Machine-learning estimates, not calculations

* wurtzite GaN in P63mc, Ni interstitial and Re substituting for Ga on neighbouring sites: estimated HSE06 (remark: shallow levels aren't counted) transition level above valence band (0/-1) 2.85 eV
* m-HfO2, single Be atom replacing Hf in the first coordination shell of one Ca atom in place of a host Hf atom: estimated HSE06 (remark: shallow levels aren't counted) transition level above valence band (+1/0) 0.6 eV